Approximate values from a learned model

compound  space group  system  method  remark  result
Nb5Si3(110)/NaInS2(10-14) Schottky contact  -  -  ML-r2SCAN+rVV10 with HSE06 band edges  this method failed a lab check  Schottky barrier height for electrons 0.25 eV
Ge13H16P2O  P-1  -  ML-r2SCAN+rVV10  -  valence-band hole effective mass 1.70 m₀
Ti3Fe2Be (102)  P4/mmm, #123  -  ML-DFT (PBEsol)  -  γ_surf 2.81 J/m2
largely disordered RuZr on amorphous HfSiO4  -  -  ML-r2SCAN meta-GGA  a learned potential made the glass  ideal work of separation with unrelaxed surfaces 2.98 J/m2
C on an Al2O3 substrate  -  -  ML-r2SCAN meta-GGA  a learned potential made the glass  ideal work of separation with unrelaxed surfaces 1.68 J/m2
La(111) on a N-terminated ε-Fe2N-structured Ta2N(11−21) substrate  -  -  ML-r2SCAN+rVV10  this method failed a lab check  ideal work of separation 2.65 J/m2
La(001) on a rhombohedral trifluoride-structured AlF3(10−10) substrate  -  -  ML-r2SCAN+rVV10  this method failed a lab check  ideal work of separation 1.06 J/m2
Zn2(OH)I (110)  P4_2/nmc, #137  from the bulk band edges  ML-HSE06 hybrid DFT  -  ionization energy 6.65 eV
Y3CN  P3m1  -  ML-r2SCAN meta-GGA  -  predicted energy gap 0.00 eV
Sn5Cu (151)  Cmmm, #65  -  ML-r2SCAN meta-GGA  -  γ_surf 0.41 J/m2
BaK2Se2  I4/mmm  -  ML-r2SCAN meta-GGA  -  B0 23.2 GPa
Cs2RbLi6Sb3  P-1, #2  -  ML-r2SCAN+rVV10  -  valence-band hole effective mass 0.78 m₀
CsDyMo2O8  P2/c, #13  -  ML-HSE06 hybrid DFT  4f levels left out  predicted energy gap 4.92 eV
In0.5Ga0.5As0.0625Sb0.9375/Al0.5Ga0.5Sb on InAs(001)  -  -  ML-HSE06 + spin-orbit coupling  this method failed a lab check  Ev(In0.5Ga0.5As0.0625Sb0.9375) - Ev(Al0.5Ga0.5Sb) 0.34 eV
Ra2Y15C3N20 (010)  P1, #1  -  ML-r2SCAN meta-GGA  -  vacuum work function 2.59 eV
Zr6Al9Fe8Co  P63/mmc  (10-10) surface  ML-r2SCAN meta-GGA  -  vacuum work function 3.97 eV